Estimates, from a fitted model

# ML-estimated energy gap [eV]; ML-estimated Debye temperature Θ_D [kelvins]; ML-estimated hardness [GPa]; ML-estimated coefficient of thermal expansion [10⁻⁶/K]; ML-estimated shear modulus [GPa]
Fe(BrO3)3 = 2.47 270 2.57 23.3 18
Er5S7 = 2.67 280 3.50 10.8 36
K0.01Li0.99F = 12.71 690 0.99 34.8 48
Sr2YP0.8Ta0.2O6 = 5.28 460 6.8 8.8 59
In0.6Al0.4FeO3 = 2.04 550 10.2 8.0 75
RuS1.66Te0.3 = 1.17 470 14.4 7.8 110
Cs2Sn2Se5 = 1.91 130 0.96 24.4 8
Sr6CaS7 = 4.12 330 2.58 13.9 36
Ca10Si16(Al2O17)3 = 7.82 690 9.5 7.5 69
Cs2LiBi0.1Sb0.9Br6 = 2.52 130 0.67 37.4 7.7
KLu7Te11 = 1.14 170 2.11 13.0 20
MgAg2SnS4 = 2.17 230 1.86 5.0 16
CaCu2N2 = 1.24 410 4.99 14.5 58
NF3 = 9.68 140 0.56 40.3 2.9
orthorhombic RbCoS2 (Cmce) = 1.15 230 1.95 20.6 16
CoTa2S5.92Se0.08 = 0.77 250 3.18 12.8 28
Cr2MgSe4 = 1.41 270 3.37 7.7 27
AgMnGaSe3 = 2.20 200 1.93 6.4 17
Pb3Sb2O6 = 2.68 190 1.85 13.8 17
Ca2CdSiS5 = 3.37 310 3.21 10.7 25
rhombohedral Sb2Te0.62S2.38 (R-3m) = 0.94 210 0.89 16.9 19
Cs2Ag0.8Na0.2TmCl6 = 5.45 170 0.97 28.0 12
CaSb2WO7 = 3.28 300 4.20 11.6 32
PH2SeNF10 = 5.45 210 1.29 31.2 6.4